Values estimated by a neural network for known or invented materials (not first-principles results)

junction between CdSe$_{1-x}$Te$_x$ (x = 0.25) and Hg$_x$Cd$_{1-x}$Se (x = 0.5), strained to CdSe (001) by ML-HSE06 + spin-orbit coupling (remark: this method failed a lab check) → valence band offset ΔE$_v$ (positive if lower in Hg$_{0.5}$Cd$_{0.5}$Se) 0.1 eV
Al$_2$FeTe in P4/nmm, tetragonal by ML-r2SCAN → plasma energy ħω_p (r2SCAN) 2.3 eV
junction between In$_{0.5625}$Ga$_{0.4375}$As$_{0.25}$P$_{0.75}$ and In$_{0.125}$Al$_{0.1875}$Ga$_{0.6875}$Sb, strained to AlAs$_{0.5}$Sb$_{0.5}$ (001) by ML-HSE06 + spin-orbit coupling (remark: this method failed a lab check) → conduction band offset ΔE$_c$ (positive if lower in In$_{0.5625}$Ga$_{0.4375}$As$_{0.25}$P$_{0.75}$) 0.5 eV
ordered Ta$_{0.75}$Nb$_{0.25}$HO$_3$ in P4/nmm, tetragonal by ML-HSE06 → predicted band gap 4.1 eV
Ga$_7$Ir$_8$Ru$_8$Zr$_6$(100) surface in Fm$\bar{3}$m, cubic by ML-r2SCAN → WF 4.3 eV
LiNbO$_3$(001) surface in Pnma, orthorhombic by ML-r2SCAN → surface energy γ 0.8 J/m^2
FeAsO$_4$·H$_2$O in C2/c, monoclinic by ML-r2SCAN+U and HSE06 → low-frequency dielectric constant 10
SnO2-terminated BaSnO$_3$(001)/V(110) interface by ML-r2SCAN+rVV10 with HSE06 band edges → n-type Schottky barrier -0.7 eV
FeKO$_6$Se$_2$ in R$\bar{3}$, rhombohedral by ML-r2SCAN → formation energy from the elements -1.3 eV atom⁻¹
As$_3$LaLi$_6$ in R3m, rhombohedral, H interstitial (H$_\text{i}$) by an ML model of the study of a defect (r2SCAN+rVV10, against HSE06's band edges) (remark: further charges may be stable) → ΔE$_f$ of the defect at midgap under optimal growth conditions for its formation 1.1 eV
CoZn2Si in P21, (10-1) surface by ML-RPBE → DFT-RPBE adsorption energy E$_{ads}$ of H -0.2 eV
Fe7CuSi8B14O45 in P1 by ML-r2SCAN+U → G-modulus 67 GPa
Ba5Cd2F14 in P4/n by ML-r2SCAN+rVV10 → predicted band gap 5.6 eV
Ag$_2$Ba$_2$Cl$_2$OS in F222, orthorhombic, neutral vacancy on the Ba sublattice (V$_\text{Ba}$), Ba-rich conditions by ML-r2SCAN → formation enthalpy 7.0 eV
Se$_2$Te$_6$Ti$_5$ in C2/m, monoclinic by ML-r2SCAN+rVV10 → predicted band gap 0.0 eV
YAsN4 in I41/a by ML-r2SCAN → CBM effective mass 0.7 m₀
MnPS$_3$(001) (C2/m)/Sr$_2$NI(10$\bar{1}$4) (R$\bar{3}$m) interface, fit 2 by ML-r2SCAN+rVV10 (remark: this method failed a lab check) → work of separation per unit area 0.3 J/m^2
Cu$_2$Er$_4$Ge$_4$Te(201) surface in C2/m, monoclinic by ML-r2SCAN → WF 3.7 eV
CoSi$_2$(111) (Fm$\bar{3}$m)/TiO$_2$(100) (P4$_2$/mnm) interface, fit 2 by ML-r2SCAN+rVV10 (remark: this method failed a lab check) → work of separation per unit area 1.0 J/m^2
C$_{14}$H$_{16}$N$_4$O$_4$Sn in P$\bar{1}$, triclinic, neutral vacancy on the O sublattice (V$_\text{O}$), O-rich conditions by ML-r2SCAN → formation enthalpy 2.9 eV
In$_2$O$_6$SiSr(211) surface in I4$_1$/acd, tetragonal by ML-r2SCAN → surface energy γ 1.2 J/m^2
Ta8Ga7FeO32 in Pna21 by ML-r2SCAN+U → predicted band gap 2.9 eV
Ni$_2$PtSb$_4$(10$\bar{1}$4) surface in R$\bar{3}$m, rhombohedral by ML-RPBE → DFT-RPBE adsorption energy E$_{ads}$ of N 1.7 eV
P213 FeSi(110) on I4/mmm Rb2HgO2(110), fit 3 by ML-r2SCAN+rVV10 with HSE06 band edges → valence band offset ΔE$_v$ (positive if lower in Rb$_2$HgO$_2$) 2.0 eV
CsO$_6$TaW in P2$_1$/m, monoclinic by ML-r2SCAN → formation energy from the elements -2.7 eV atom⁻¹
SrLaTe2 in R-3m, neutral Sr vacancy, Sr-rich by ML-r2SCAN → formation enthalpy 2.0 eV
ML phosphorene/Td-WTe$_2$ by ML-r2SCAN+rVV10 with HSE06 band edges (remark: this method failed a lab check) → n-type Schottky barrier 0.9 eV
a-Si$_{16.9}$Al$_{13}$Ca$_{8.4}$O$_{61.7}$ by ML-r2SCAN (remark: a learned potential made the glass) → dielectric constant κ (static) 7.0
Ca$_7$MgSe$_8$ in P3m1, trigonal, Mg$_\text{i}$ diffusion, ion charge: 2, path: the easiest by ML-r2SCAN on a learned potential's paths → migration barrier 0.9 eV
GeS$_2$Se$_2$Sr$_2$ in P2$_1$/m, monoclinic by ML-HSE06 → predicted band gap 2.7 eV
amorphous Te58Zn35Mo7 oxide by ML-r2SCAN with HSE06's shift (remark: a learned potential made the glass; this method failed a lab check) → predicted Tauc bandgap E$_g$ 3.7 eV
AlGaN$_2$(0001)/NbCrN interface by ML-r2SCAN with HSE06 band edges (remark: this method failed a lab check) → n-type Schottky barrier 1.4 eV